A machine-learned model estimated all of the following values to approximate the stated functional; they are not calculations or measurements. Some random noise has been added.

Turning to an interface between Mo$_3$Ge (A15) and silicon(110) containing Al at a site normally held by Si (remark: an idealized interface), the ML-DFT (r2SCAN) interface segregation energy amounts to -1.7 eV.
For an interstitial B atom where gadolinium monosilicide meets SiGe(001) (remark: an idealized interface), ML-DFT (r2SCAN) gives the segregation energy (minimum dopant energy over interface sites minus its energy within the semiconductor) as -3.3 eV.
With exchange and correlation described by ML-DFT (r2SCAN), the interface segregation energy (referenced to the dopant inside the semiconductor, negative if the best interface site attracts it) for an interface between alumina and Si$_3$Ge(001) containing interstitial C (remark: an idealized interface; a learned potential made the glass) is -4.0 eV.
For an extra Mn atom between lattice sites at the silicon(001) face beneath a layer of platinum monogermanide (remark: an idealized interface), the minimum segregation energy (interface minus semiconductor interior, at the most favourable site) at the ML-DFT (r2SCAN) level of theory is -1.1 eV.
ML-DFT (r2SCAN) predicts the segregation energy for yttrium oxide on silicon(001) with Al on the Si sublattice at the interface (remark: an idealized interface; a learned potential made the glass) to be about -1.1 eV.
For reference, the ML-DFT (r2SCAN) bulk-to-interface segregation energy for an extra vanadium atom between lattice sites at the interface between lead and silicon(111) (remark: an idealized interface) is about -0.86 eV.
According to ML-DFT (r2SCAN), the interface segregation energy (referenced to the dopant inside the semiconductor, negative if the best interface site attracts it) for Al on the Ge sublattice located at the germanium(111)/Rh$_2$Ge boundary (remark: an idealized interface) equals -1.0 eV.
System: Se at a site normally held by Ge at the interface of germanium(001) with an overlayer of MoNi$_4$ (remark: an idealized interface); functional: ML-DFT (r2SCAN); interface segregation energy: about -2.02 eV.
We report the ML-DFT (r2SCAN) best-site segregation energy (interface minus semiconductor interior) for the nickel monosilicide (MnP type)/germanium(001) interface with the Bi-on-Ge substitution (remark: an idealized interface) as -1.9 eV.
Going by ML-DFT (r2SCAN), the interfacial segregation energy (energy at the preferred interface site, taking the semiconductor interior as zero) for interstitial vanadium at the buried interface of Gd$_5$Si$_3$-covered silicon(111) (remark: an idealized interface) should be -2.0 eV.
Going by ML-DFT (r2SCAN), the segregation energy (negative when the best interface site is more stable than a site inside the semiconductor) for an interface between Tm$_{0.7}$Al$_{0.3}$O$_{0.91}$N$_{0.39}$ and SiGe$_3$(001) containing the Zr_i defect (remark: an idealized interface; a learned potential made the glass) should be about -6.5 eV.
The ML-DFT (r2SCAN) segregation energy (minimum dopant energy over interface sites minus its energy within the semiconductor) for the Fe interstitial where HfO$_{1.22}$N$_{0.52}$ meets SiGe(001) (remark: an idealized interface; a learned potential made the glass) is -0.62 eV.
System: In occupying one Si site at the buried interface of palladium diarsenide-covered silicon(001) (remark: an idealized interface); functional: ML-DFT (r2SCAN); interfacial dopant segregation energy: -1.54 eV.
